Values estimated by a neural network for materials that may not exist.

La2VO4(AsO4) (C2/c) was studied in ML-r2SCAN, where its Debye temperature equals 383 K.